* Ba2CdTeSe2 in Pnma, at 300 K: ML-r2SCAN+rVV10 percent of lattice heat conduction due to interband phonon tunneling 10.0
* Y2Ni3IrGe4 in P-4m2: ML-r2SCAN stiffness coefficient c13 118 GPa
* NaGdRuWO6 in P21: ML-r2SCAN+U estimated volume deformation potential of the minimum direct band gap -0.03 eV
* SrOs2C2 in Fddd: ML-r2SCAN minimum unscreened plasma energy over polarizations 1.78 eV
* DyY2O4Br in P4/mmm: ML-r2SCAN K 77 GPa
* Ta7TiGa2Ni2C4 in P-3: ML-r2SCAN reflectance at the dip 45.6 %
* YGe3Ag2 in C2/m: ML-r2SCAN interband imaginary permittivity ε″ at 0.5 eV 55
* YScV2O8 in P-3m1: ML-r2SCAN shifted to the HSE06 gap estimated energy difference ΔE (absorption onset minus band gap) 0.277 eV
* Mn3Br7Cl in P3m1: ML-r2SCAN energy span of the magnon dispersion 35 meV
* Rb2PSe5 in P-1: ML-HSE06 refractive index anisotropy (Δn) 0.277
* Ag2Pd8Ni in C2/m: ML-r2SCAN resistivity × MFP along the best axis 10.7 ×10⁻¹⁶ Ω m²
* CsNb4Br11 in Pmma, point defect Te_Br, in the growth environment that most promotes this defect: ML-r2SCAN+rVV10 with HSE06 band edges (remark: further charges may be stable) formation energy at the VBM for charge state -1 1.21 eV
* YIr2Al4 in Pnma: ML-r2SCAN stiffness coefficient c11 206 GPa
* Cu6Ge5O14(CO4) in P-1, at a temperature of 300 K: ML-r2SCAN+U frequency ω at which the normalized cumulative κL reaches 50% 50.7 cm-1
* Au2HgSnTeS3 in Cm: ML-r2SCAN vibrational Helmholtz free energy at 1000 K -496 meV atom⁻¹
* Ba8B5N10I in Imma: ML-r2SCAN cell volume per atom 21.4 A^3/atom
* P-62m TaN (10-11)/P21/c La2SiO5 (010) interface: ML-r2SCAN+rVV10 with HSE06 band edges (remark: this method failed a lab check) p-type SBH 4.18 eV
* KEuAgPbI6 in C2/c: ML-r2SCAN+rVV10 shifted to the HSE06 gap photovoltaic efficiency limit of a 0.5 μm film from direct optical transitions 4.9 %
* CoInMgO4 in P41: ML-r2SCAN+U hole effective mass in the ab plane 7.6 m0
* SrCu3Ag2 in P6/mmm: ML-r2SCAN interband imaginary permittivity ε″ at 3 eV 6.11
* CaFe4Ni4Cl8O7 in P1: ML-r2SCAN+U maximum local moment m_max 3.86 μ_B
* Ba12Ta5Ti3NiPt in C2/c: ML-r2SCAN+rVV10 density of states at the Fermi level with spin-orbit coupling 0.80 per eV per atom
* Li2PbSnSe4 in I-42m: ML-r2SCAN hole effective mass in the ab plane 0.58 m0
* MgZrNb2Ge2Sb4 in P4mm: ML-r2SCAN interband imaginary permittivity ε″ at 1.5 eV 17.2